ML-DFT-r2SCAN predicts that Ca8IrPd3 [C222] has a states at the Fermi level of 0.405 per eV per atom.